Neural-network predictions for known or invented materials.

We ran ML-r2SCAN on amorphous La79In21 oxynitride with 32% N (remark: a learned potential made the glass) and found that its static dielectric constant is 27.

When amorphous B70Al30 oxynitride with 17% N is calculated with ML-r2SCAN (remark: a learned potential made the glass), the static dielectric constant is 5.1.